Surrogate-model predictions

crystal	symmetry	system	theory	remark	result
cubic BN	-	C_N-Cu_B pair	surrogate HSE06	-	pair binding energy (C_N(-1) + Cu_B(-2) → C_N–Cu_B(-3)) -2.05 eV
germanium	-	first-neighbour pair formed by an extra Cr atom between lattice sites and the Cd-on-Ge substitution	ML-predicted HSE06	-	binding energy of the complex formed via Cd_Ge(-2) + Cr_i(+2) → Cd_Ge–Cr_i(0) 1.43 eV
sapphire (Al2O3)	-	complex of carbon in place of one oxygen atom and an O_i interstitial	ML-estimated HSE06	-	binding energy (positive if they attract) (C_O(+2) + O_i(0) → C_O–O_i(+2)) 3.93 eV
Ga2O3	-	interstitially diffusing Co carrying total charge +2, β-phase	ML-predicted r2SCAN	-	rate-limiting migration barrier 0.3 eV
diamond cubic Si	-	C interstitial directly beside one Cu atom in an interstitial position	ML-predicted HSE06	-	binding energy evaluated at the valence band's top 0.48 eV
wurtzite GaN	P63mc	Si at a site normally held by Ga paired with an extra Fe atom between lattice sites at nearest-neighbour distance	estimated HSE06	shallow levels aren't counted	transition level above valence band (+2/+1) 2.13 eV
zinc-blende GaAs	F-43m	1NN complex of B occupying one Ga site with an interstitial Cr atom	ML-HSE06	shallow levels aren't counted	+1/0 ionization level above the VBM 0.96 eV
alpha-quartz SiO2	P3221	one Li atom in an interstitial position and the Al-on-Si substitution on neighbouring sites	surrogate HSE06	-	binding energy (positive if they attract) (between neutral defects) 7.39 eV
wurtzite ZnO	-	Ag substituting for Zn and a single Ge atom replacing Zn side by side	estimated HSE06	-	E_B (neutral) 2.31 eV
ZB InP	-	Lu_In-P_i complex	ML-estimated HSE06	shallow levels aren't counted	ε(0/-1) − E_V 1.18 eV
SiGe	-	Bi atom at an interstitial site in the +3 charge state, ordered zinc-blende	surrogate r2SCAN	-	migration barrier 1.72 eV
bixbyite In2O3	-	first-neighbour pair formed by interstitial H and the Re-on-In substitution	surrogate HSE06	-	binding energy of the +1 complex -0.07 eV
4H-SiC	-	complex of Au replacing a Si atom and F substituting for C	ML-predicted HSE06	shallow levels aren't counted	energy of the +1/0 transition above the valence band top 1.22 eV
monoclinic ZrO2	-	Zr_i defect next to Ni occupying one Zr site	ML-predicted HSE06	-	neutral complex dissociation energy 7.67 eV
bixbyite Y2O3	-	K_Y substitution next to substitutional Mg on the Y sublattice	ML-predicted HSE06	-	charge-conserving binding energy for K_Y(-1) + Mg_Y(-1) → K_Y–Mg_Y(-2) 0.6 eV
HfZrO4	-	Fe_i^+3, ordered ferroelectric	ML-estimated HSE06	-	hopping barrier for long-range diffusion 2.43 eV